formula & space group & method & plasma frequency [eV] \\
\hline
Y5Ni2Au & I4/mcm & ML-r²SCAN & 2.15 \\
Mn$_2$Nb$_5$Ga$_6$W$_2$ & P$\bar{3}$ & ML-r²SCAN & 2.18 \\
SrRh2GaGe & P4/nmm & ML-r²SCAN & 4.04 \\
Ba$_4$SrCa$_8$ & R$\bar{3}$m & ML-r²SCAN & 1.53 \\
Zr5V8Cd2InHg2 & P3m1 & ML-r²SCAN & 1.73 \\
Lu2Ru & I4/mcm & ML-r²SCAN & 3.15 \\
Nb$_7$Ru$_6$B$_8$ & Immm & ML-r²SCAN & 2.78 \\
Sr$_2$Cu$_3$In & Fmmm & ML-r²SCAN & 4.33 \\